{"compound": "Sc4PdZnGa2", "space_group": "R-3m", "method": "ML-r2SCAN", "interband imaginary permittivity ε″ at 0.75 eV": 27}
{"compound": "Sr3Al2In2", "space_group": "Immm", "method": "ML-r2SCAN", "interband imaginary permittivity ε″ at 3 eV": 9}
{"compound": "Ba5Bi2S10", "space_group": "Cc", "method": "ML-r2SCAN", "electron DOS effective mass [m0]": 1.9}
{"compound": "Ta3Ti8Ir", "space_group": "R-3", "method": "ML-r2SCAN", "spin polarization P of the electric current [%]": 6}
{"compound": "NaB21H18", "space_group": "C2", "method": "ML-r2SCAN", "bulk modulus divided by modulus of rigidity": 2.3}
{"compound": "Pb2LaBiO6", "space_group": "R-3", "method": "ML-r2SCAN", "ionic dielectric constant ε_ion": 39}
{"compound": "ZnCoMg2", "space_group": "R-3m", "method": "ML-r2SCAN", "magnetization M [μB per atom]": 0.00}
{"compound": "GdAsSe", "space_group": "Pnma", "method": "ML-r2SCAN", "fraction of incident sunlight absorbed by an opaque specimen [%]": 56}
{"compound": "Sr2BiF2", "space_group": "I4/mmm", "method": "ML-r2SCAN", "intensity reflection coefficient at 650 nm [%]": 66}
{"compound": "Ca3Ni3As4Pd", "space_group": "Pmmm", "method": "ML-r2SCAN", "total density of states (TDOS) at E_F [per eV per atom]": 0.44}
{"compound": "MnNb2B6", "space_group": "P6/mmm", "method": "ML-r2SCAN", "product of resistivity and electron mean free path along the most favourable axis [×10⁻¹⁶ Ω m²]": 11}
{"compound": "RbNdTe4", "space_group": "P4/nbm", "method": "ML-r²SCAN+rVV10", "density of states effective mass of holes [m0]": 0.9}